Y₄RuGa₁₂ (Im3̄m, cubic) by ML-r2SCAN meta-GGA -> reflectance at the local minimum of the reflection spectrum 53.1 %
PbZrO4 (I41/a) by ML-r2SCAN meta-GGA -> hole effective mass in the ab plane 4.2 m0